Estimates for ideal, clean interfaces

| compound | functional | remark | result |
|---|---|---|---|
| V3Ge(111) [Pm-3n] on top of Co(111) [Fm-3m] | ML-estimated r²SCAN+rVV10 | - | work per unit area to separate the interface into two free surfaces 4.35 J m⁻² |
| Fd-3m ZrW2(111) on P63/mmc Ti2AlN(0001) | ML-estimated r²SCAN+rVV10 | - | work per unit area to separate the interface into two free surfaces 5.3 J m⁻² |
| NiB(010) [Cmcm] on top of La10Si8O3(10-10) [P6/mmm] | ML-estimated r²SCAN+rVV10 | - | work per unit area to separate the interface into two free surfaces 2.21 J m⁻² |
| tungsten carbide-structured MoC(10−11)–Tl(0001) interface | ML-estimated r²SCAN+rVV10 | this method has passed no lab check, and failed one on pairs that react | reversible work per unit area to separate the interface into two free surfaces 1.7 J m⁻² |
| Ta2GaC(0001) [P6_3/mmc] on top of TaGe2(0001) [P6_222] | ML-estimated r²SCAN+rVV10 | - | work per unit area to separate the interface into two free surfaces 4.62 J m⁻² |
| Zr-terminated orthorhombic perovskite-structured CaZrO3(010)–NiAl(110) interface | ML-estimated r²SCAN+rVV10 | this method failed a lab check: a work of adhesion's change between two substrates | reversible work per unit area to separate the interface into two free surfaces 1.27 J m⁻² |
| Mg(10-10) [P6_3/mmc] on top of SrCeN2(10-14) [R-3m] | ML-estimated r²SCAN+rVV10 | this method failed a lab check: work of separation | work per unit area to separate the interface into two free surfaces 1.09 J m⁻² |
| P63/mmc NiAs(10-11) on Im-3m V(110) | ML-estimated r²SCAN+rVV10 | - | work per unit area to separate the interface into two free surfaces 4.08 J m⁻² |
| P63/mmc Os(10-10) on I4/mcm Ni2B(110) | ML-estimated r²SCAN+rVV10 | - | work per unit area to separate the interface into two free surfaces 4.92 J m⁻² |
| Y3Ge5(011) [Fdd2] on top of LaPt2(100) [Fd-3m] | ML-estimated r²SCAN+rVV10 | - | work per unit area to separate the interface into two free surfaces 2.72 J m⁻² |
| Fd-3m LaMg2(110) on Pnnm OsSb2(110) | ML-estimated r²SCAN+rVV10 | this method failed a lab check: work of separation | work per unit area to separate the interface into two free surfaces 2.47 J m⁻² |
| Nb2B3(010) [Cmcm] on top of V3Si(110) [Pm-3n] | ML-estimated r²SCAN+rVV10 | - | work per unit area to separate the interface into two free surfaces 4.76 J m⁻² |
| CaS(100) [Fm-3m] on top of RbYS2(10-11) [R-3m] | ML-estimated r²SCAN+rVV10 | - | work per unit area to separate the interface into two free surfaces 0.32 J m⁻² |
| TiTc(100) [Pm-3m] on top of RuO2(101) [P4_2/mnm] | ML-estimated r²SCAN+rVV10 | - | work per unit area to separate the interface into two free surfaces 4.49 J m⁻² |
| P63/mmc Mo2GaC(0001) on P-4m2 InGaP2(112) [zincblende (110)] | ML-estimated r²SCAN+rVV10 | this method failed a lab check: work of separation | work per unit area to separate the interface into two free surfaces 3.38 J m⁻² |
| Co2FeAl(110) [Fm-3m] on top of InP(100) [F-43m] | ML-estimated r²SCAN+rVV10 | this method failed a lab check: work of separation | work per unit area to separate the interface into two free surfaces 2.64 J m⁻² |
| F-43m CdS(111)A on F-43m CuI(111)B | ML-estimated r²SCAN+rVV10 | - | work per unit area to separate the interface into two free surfaces 0.9 J m⁻² |
| LaCd(110) [Pm-3m] on top of Ni5Ge3(110) [C2] | ML-estimated r²SCAN+rVV10 | - | work per unit area to separate the interface into two free surfaces 2.78 J m⁻² |
| P63/mmc Cd(0001) on Pm-3m TbZn(111) | ML-estimated r²SCAN+rVV10 | - | work per unit area to separate the interface into two free surfaces 1.9 J m⁻² |
| NdS(100) [Fm-3m] on top of HfPdSn(100) [F-43m] | ML-estimated r²SCAN+rVV10 | this method failed a lab check: work of separation | work per unit area to separate the interface into two free surfaces 1.44 J m⁻² |
| Cmcm TaB(010) on I4/mcm W5Si3(101) | ML-estimated r²SCAN+rVV10 | - | work per unit area to separate the interface into two free surfaces 5.89 J m⁻² |
| Ru5Si3(010) [Pbam] on top of AuSn(10-11) [P6_3/mmc] | ML-estimated r²SCAN+rVV10 | - | work per unit area to separate the interface into two free surfaces 2.73 J m⁻² |
| NiSb2(110) [Pnnm] on top of BaTiO3(11-20) [R3m] | ML-estimated r²SCAN+rVV10 | this method failed a lab check: work of separation | work per unit area to separate the interface into two free surfaces 0.79 J m⁻² |
| TiO(001) [C2/m] on top of CaAg(010) [Cmcm] | ML-estimated r²SCAN+rVV10 | - | work per unit area to separate the interface into two free surfaces 1.72 J m⁻² |
| Ag(100) [Fm-3m] on top of AgGaSe2(110) [I-42d] | ML-estimated r²SCAN+rVV10 | this method failed a lab check: work of separation | work per unit area to separate the interface into two free surfaces 1.03 J m⁻² |
| Fm-3m Ag(111) on Pmmn Cu3Al(100) | ML-estimated r²SCAN+rVV10 | - | work per unit area to separate the interface into two free surfaces 2.41 J m⁻² |
| Hf(0001) [P6_3/mmc] on top of Nb6C5(11-1) [C2/m] | ML-estimated r²SCAN+rVV10 | - | work per unit area to separate the interface into two free surfaces 5.11 J m⁻² |
| CrO2(110) [P4_2/mnm] on top of TiB(001) [Pnma] | ML-estimated r²SCAN+rVV10 | - | work per unit area to separate the interface into two free surfaces 5.44 J m⁻² |
| TbZn(100) [Pm-3m] on top of TiGe2(111) [Fddd] | ML-estimated r²SCAN+rVV10 | - | work per unit area to separate the interface into two free surfaces 2.83 J m⁻² |
| LaBi(100) [Fm-3m] on top of Hf2Si(001) [I4/mcm] | ML-estimated r²SCAN+rVV10 | - | work per unit area to separate the interface into two free surfaces 2.2 J m⁻² |
| Ir3Ge7(100) [Im-3m] on top of Ti3InN(110) [Pm-3m] | ML-estimated r²SCAN+rVV10 | - | work per unit area to separate the interface into two free surfaces 4.17 J m⁻² |
| PtCoO2(0001) [R-3m] on top of Ni3Si(110) [Pm-3m] | ML-estimated r²SCAN+rVV10 | - | work per unit area to separate the interface into two free surfaces 5.64 J m⁻² |